# Approximate values from a learned model for materials that may not exist (not calculations)

crystal & space group & system & theory & remark & result \\
\hline
Sn & I41/amd & dilute Au solute & ML-DFT-r2SCAN & - & solution energy relative to the elemental solute 0.14 eV \\
Rb3Y3Se4S2 & Cmcm & carriers: holes & ML-HSE06 with spin-orbit coupling where it matters, averaged at 300 K, over all directions & - & avg. m$_{h}$* at the HSE06 level 0.75 m0 \\
HfO$_{2}$-SiO$_{2}$-ZrO$_{2}$-Y$_{2}$O$_{3}$ glass (molar ratio 39.8:28:24.7:7.5) & - & - & ML-DFT-r2SCAN & a learned potential made the glass & dielectric constant κ (static) 15.0 \\
tetragonal Cu$_{2}$HgSnTeSe$_{3}$ & I-4 & Cu vacancy (V$_{Cu}$) & ML-r²SCAN+rVV10 with HSE06 band edges & further charges may be stable & (−/0) level relative to the valence band maximum 0.01 eV \\
trigonal Sb$_{2}$As$_{2}$S$_{3}$I$_{2}$ & P-3m1 & - & ML-DFT-HSE06 & - & estimated band gap 0.97 eV \\
Mn7VGa8Co8Ni8 & P1 & - & ML-DFT-r2SCAN & - & formation enthalpy -0.30 eV atom⁻¹ \\
orthorhombic Zn$_{3}$TiO$_{5}$ & Pmn2$_{1}$ & - & ML-DFT-HSE06 & - & estimated band gap 3.44 eV \\
rhombohedral CaLaPS & R3m & - & ML-DFT-HSE06 & - & clamped-ion dielectric permittivity ε(∞) 7.29 \\